Output of a DFT surrogate for possibly hypothetical materials (not simulated directly)

1. interface of GaAsP (6.25% P) with AlAs on Al0.5Ga0.5P(001): ML-HSE06 + spin-orbit coupling (remark: this method failed a lab check) electron barrier from the first layer into the second -0.47 eV
2. interface of In0.0625Al0.625Ga0.3125N with InAlN (25% In) on ZnO(10−10): ML-HSE06 + spin-orbit coupling (remark: this method failed a lab check) electron barrier from the first layer into the second -0.36 eV
3. interface of Al0.4375Ga0.5625As0.4375P0.5625 with SiGe (78.125% Ge) on GaAs(001): ML-HSE06 + spin-orbit coupling (remark: this method failed a lab check) electron barrier from the first layer into the second -0.02 eV
4. interface of InAs with GaAsSb (43.75% Sb) on GaSb(001): ML-HSE06 + spin-orbit coupling (remark: this method failed a lab check) electron barrier from the first layer into the second 0.39 eV
5. interface of AlAsSb (25% Sb) with In0.375Al0.125Ga0.5As on In0.3125Al0.6875As(110): ML-HSE06 + spin-orbit coupling (remark: this method failed a lab check) electron barrier from the first layer into the second -0.46 eV
6. interface of AlAsSb (18.75% Sb) with AlP on GaAs0.5P0.5(001): ML-HSE06 + spin-orbit coupling (remark: this method failed a lab check) electron barrier from the first layer into the second -0.18 eV
7. interface of GaP with In0.3125Ga0.6875As0.6875P0.3125 on Al0.6875Ga0.3125P(001): ML-HSE06 + spin-orbit coupling (remark: this method failed a lab check) electron barrier from the first layer into the second -0.23 eV
8. In0.25Al0.75As0.625P0.375/In0.3125Al0.6875As0.75Sb0.25 on In0.6875Al0.3125As(001): ML-HSE06 + spin-orbit coupling (remark: this method failed a lab check) electron barrier from the first layer into the second 0.18 eV
9. HgO/GaN on In0.3125Al0.6875N(0001): ML-HSE06 + spin-orbit coupling (remark: this method failed a lab check) electron barrier from the first layer into the second 1.06 eV
10. GaAs0.9375P0.0625/In0.4375Al0.5625As0.4375P0.5625 on GaAs(001): ML-HSE06 + spin-orbit coupling (remark: this method failed a lab check) electron barrier from the first layer into the second 0.16 eV
11. interface of InGaP (62.5% In) with In0.4375Al0.125Ga0.4375P on In0.25Ga0.75As(001): ML-HSE06 + spin-orbit coupling (remark: this method failed a lab check) electron barrier from the first layer into the second 0.23 eV
12. AlAs0.375P0.625/Al0.9375Ga0.0625P on GaAs(001): ML-HSE06 + spin-orbit coupling (remark: this method failed a lab check) electron barrier from the first layer into the second -0.12 eV
13. Al0.8125Ga0.1875N/Mg0.0625Zn0.9375O on Mg0.0625Zn0.9375O(0001): ML-HSE06 + spin-orbit coupling (remark: this method failed a lab check) electron barrier from the first layer into the second -1.21 eV
14. interface of In0.5Al0.4375Ga0.0625As with In0.9375Al0.0625As0.75P0.25 on Al0.6875Ga0.3125As(001): ML-HSE06 + spin-orbit coupling (remark: this method failed a lab check) electron barrier from the first layer into the second -0.45 eV
15. interface of InGaAs (12.5% In) with AlAsP (18.75% P) on GaAs(001): ML-HSE06 + spin-orbit coupling (remark: this method failed a lab check) electron barrier from the first layer into the second 0.15 eV
16. interface of InGaN (6.25% In) with Mg0.1875Cd0.0625Zn0.75O on GaN(10−10): ML-HSE06 + spin-orbit coupling (remark: this method failed a lab check) electron barrier from the first layer into the second -0.13 eV
17. In0.3125Ga0.6875As0.4375P0.5625/AlAs0.25P0.75 on In0.25Al0.75As(001): ML-HSE06 + spin-orbit coupling (remark: this method failed a lab check) electron barrier from the first layer into the second -0.12 eV
18. interface of Al0.4375Ga0.5625P0.6875Sb0.3125 with SiGe (87.5% Ge) on Al0.75Ga0.25P(001): ML-HSE06 + spin-orbit coupling (remark: this method failed a lab check) electron barrier from the first layer into the second 0.12 eV
19. In0.6875Ga0.3125As0.6875Sb0.3125/In0.375Ga0.625As0.5Sb0.5 on GaSb(001): ML-HSE06 + spin-orbit coupling (remark: this method failed a lab check) electron barrier from the first layer into the second 0.22 eV
20. In0.1875Al0.6875Ga0.125N/In0.0625Al0.8125Ga0.125N on Al0.0625Ga0.9375N(0001): ML-HSE06 + spin-orbit coupling (remark: this method failed a lab check) electron barrier from the first layer into the second 0.59 eV
21. AlAs0.4375Sb0.5625/InAs0.5P0.5 on InP(001): ML-HSE06 + spin-orbit coupling (remark: this method failed a lab check) electron barrier from the first layer into the second -0.84 eV
22. interface of GaPSb (68.75% Sb) with Ge on Si0.5Ge0.5(001): ML-HSE06 + spin-orbit coupling (remark: this method failed a lab check) electron barrier from the first layer into the second -0.03 eV
23. interface of CdMgSe (87.5% Cd) with InAlSb (18.75% In) on GaSb(001): ML-HSE06 + spin-orbit coupling (remark: this method failed a lab check) electron barrier from the first layer into the second 1.13 eV
24. interface of Hg0.6875Cd0.3125S0.0625Se0.9375 with SiGe (25% Ge) on InP(110): ML-HSE06 + spin-orbit coupling (remark: this method failed a lab check) electron barrier from the first layer into the second 0.56 eV